Machine-learning estimates, not calculations

formula  functional  remark  interface separation energy [J m⁻²]
P63/m LaBr3(10-10) on F-43m GaAs(111)B  surrogate r2SCAN+rVV10  -  0.24
P63/mmc MoSe2(0001) on P212121 BaGeO3(001)  surrogate r2SCAN+rVV10  -  0.36
InBi(001)/Ca3SnO(100)  surrogate r2SCAN+rVV10  this method failed a lab check: work of separation  0.88
hexagonal La(0001)/V6C5(0001)  surrogate r2SCAN+rVV10  -  3.32